Neural-network predictions for real and hypothetical materials (not first-principles results):

cubic Ac3S16Sc3Ti6 [Pm-3n] by ML-r2SCAN → shear modulus G 42 GPa
TaNbMoRh [P4mm] by ML-r2SCAN → bare plasma frequency ω_pl 4.7 eV
tetragonal Al3FeMn3O16Sr2Te2 [I4mm] by ML-r2SCAN+U → ΔH_f -2.4 eV per atom
Pnma YAlO3(001) on R-3c NdAlO3(10-14) by ML-r2SCAN+rVV10 (remark: this method failed a lab check) → ideal work of separation 4.0 J m-2
amorphous 57.8SnO2–22.5ZnO–7In2O3–12.8ZrO2 (mol%) by ML-r2SCAN+rVV10 (remark: a learned potential made the glass) → mass density 6.3 g/cm³
tetragonal CaRu4Si3 [P4/mmm] by ML-r2SCAN → bulk modulus B 151 GPa
cubic HfO2(111)/orthorhombic TiSi(001) by ML-r2SCAN+rVV10 (remark: this method failed a lab check) → ideal work of separation 1.5 J m-2
chalcopyrite silver aluminium telluride, (102) face, from the bulk band edges by ML-r2SCAN+rVV10 → ionization potential (IP) 5.4 eV
amorphous ZrO2 with a CdGa metal gate by ML-r2SCAN (remark: a learned potential made the glass; this method failed a lab check) → metal gate effective work function 3.9 eV
cubic ZnGa2O4(100)/cubic Ge(110), coincidence cell 2 by ML-r2SCAN+rVV10 (remark: this method failed a lab check) → ideal work of separation 1.9 J m-2
Sc2Se [Pn-3m], (221) surface by ML-r2SCAN+rVV10 → work function φ 3.2 eV
orthorhombic Cu4Mg5Rh9Sn6Sr2 [Pmmm] by ML-r2SCAN → shear modulus G 53 GPa